A fitted model's guesses for possibly hypothetical materials:

[ML-r2SCAN on a learned potential's paths] Y₂Mg₂V₂O₉ (R3̄, no. 148), O diffusion via vacancies, ion charge: -2, path: the easiest: migration energy barrier = 0.48 eV
[ML-HSE06 on a learned potential's paths] Ga₂AlSb₃ (I4̄m2, no. 119), diffusion of interstitial Sb, path: the easiest: migration energy barrier = 0.45 eV
[ML-r2SCAN on a learned potential's paths] La₃Pd₄Sn₆ (P4bm, no. 100), Pd diffusion via vacancies, path: the easiest: migration energy barrier = 1.22 eV
[ML-r2SCAN on a learned potential's paths] BaLa2MnO5 (I4/mcm), Ba migration by the vacancy mechanism, path: the easiest: migration energy barrier = 2.15 eV
[ML-r2SCAN on a learned potential's paths] ZrTa₆C₃S₆ (C2/m, no. 12), S diffusion via vacancies, path: the easiest: migration energy barrier = 2.61 eV
[ML-r2SCAN on a learned potential's paths] Sr₃GeO (Imma, no. 74), diffusion of interstitial Sr, ion charge: 2, path: the easiest: migration energy barrier = 0.12 eV
[ML-r2SCAN on a learned potential's paths] YAl₂ (I4₁/amd, no. 141), Al diffusion via vacancies, path: the easiest: migration energy barrier = 0.54 eV
[ML-HSE06 on a learned potential's paths] K2LiSb (Cmcm), Sb migration by the interstitial mechanism, path: the easiest: migration energy barrier = 0.47 eV
[ML-HSE06 on a learned potential's paths] B₇InP₈ (F4̄3m, no. 216), diffusion of interstitial In, ion charge: 3, path: the easiest: migration energy barrier = 0.96 eV
[ML-r2SCAN on a learned potential's paths] NpB₆ (Pm3̄m, no. 221), diffusion of interstitial Np, path: the easiest: migration energy barrier = 2.08 eV
[ML-r2SCAN on a learned potential's paths] SrLa31 (P6/mmm), Sr migration by the vacancy mechanism, path: the easiest: migration energy barrier = 1.00 eV
[ML-r2SCAN on a learned potential's paths] NbMnB (Pmma, no. 51), diffusion of interstitial B, path: the easiest: migration energy barrier = 1.67 eV
[ML-r2SCAN on a learned potential's paths] Mg₆Sn₅Bi (Immm, no. 71), diffusion of interstitial Bi, path: the easiest: migration energy barrier = 0.16 eV
[ML-r2SCAN on a learned potential's paths] TiO(SO₃) (I4̄, no. 82), S diffusion via vacancies, ion charge: 1, path: the easiest: migration energy barrier = 1.52 eV
[ML-r2SCAN on a learned potential's paths] Ni₉Ge (Cm, no. 8), Ge diffusion via vacancies, path: the easiest: migration energy barrier = 1.32 eV
[ML-r2SCAN on a learned potential's paths] Sr₄PbCeO₈ (P2/m, no. 10), O diffusion via vacancies, ion charge: -2, path: the easiest: migration energy barrier = 0.76 eV
[ML-HSE06 on a learned potential's paths] BaGeGa₃O₉ (P6̄c2, no. 188), diffusion of interstitial Ba, ion charge: 2, path: the easiest: migration energy barrier = 1.46 eV
[ML-r2SCAN on a learned potential's paths] Ce₃FeO₆ (Cmc2₁, no. 36), O diffusion via vacancies, ion charge: -2, path: the easiest: migration energy barrier = 0.75 eV
[ML-HSE06 on a learned potential's paths] Ba₂CuO₃ (Immm, no. 71), Ba diffusion via vacancies, ion charge: 2, path: the easiest: migration energy barrier = 1.39 eV
[ML-r2SCAN on a learned potential's paths] NaSiAsTe (Pca21), Na migration by the interstitial mechanism, charge: 3, path: the easiest: migration energy barrier = 0.10 eV
[ML-r2SCAN+rVV10 on a learned potential's paths] ordered Sn₀.₅Ge₀.₅S (R3m, no. 160), diffusion of interstitial Sn, ion charge: 2, path: the easiest: migration energy barrier = 0.32 eV
[ML-r2SCAN on a learned potential's paths] ordered Ba₀.₅Ca₀.₅F₂ (Cmc2₁, no. 36), diffusion of interstitial F, ion charge: -1, path: the easiest: migration energy barrier = 0.38 eV
[ML-r2SCAN+rVV10 on a learned potential's paths] Cs₂HfVS₄ (Fddd, no. 70), Cs diffusion via vacancies, ion charge: 1, path: the easiest: migration energy barrier = 0.56 eV
[ML-r2SCAN on a learned potential's paths] Ge₃N₄ (P4̄3m, no. 215), N diffusion via vacancies, ion charge: -3, path: the easiest: migration energy barrier = 1.64 eV
[ML-r2SCAN on a learned potential's paths] YHfRe₄ (P6₃mc, no. 186), diffusion of interstitial Hf, path: the easiest: migration energy barrier = 1.08 eV
[ML-r2SCAN on a learned potential's paths] W₃Pd₁₂Zn (P4/mmm, no. 123), Pd diffusion via vacancies, path: the easiest: migration energy barrier = 1.19 eV
[ML-r2SCAN+rVV10 on a learned potential's paths] CdS (P3₂21, no. 154), Cd diffusion via vacancies, ion charge: 2, path: the easiest: migration energy barrier = 0.56 eV
[ML-HSE06 on a learned potential's paths] LaY₃S₆ (P2₁/m, no. 11), La diffusion via vacancies, ion charge: 3, path: the easiest: migration energy barrier = 1.54 eV
[ML-r2SCAN on a learned potential's paths] BaCuBiS₃ (Cmcm, no. 63), Cu diffusion via vacancies, ion charge: 1, path: the easiest: migration energy barrier = 1.13 eV
[ML-r2SCAN on a learned potential's paths] Li4Ta3NbS12 (R3), Li migration by the interstitial mechanism, charge: 1, path: the easiest: migration energy barrier = 0.51 eV
[ML-HSE06 on a learned potential's paths] YInO₃ (P6₃cm, no. 185), Y diffusion via vacancies, ion charge: 3, path: the easiest: migration energy barrier = 2.82 eV
[ML-HSE06 on a learned potential's paths] SrTa4S8 (C2/m), Ta migration by the interstitial mechanism, charge: 2, path: the easiest: migration energy barrier = 1.30 eV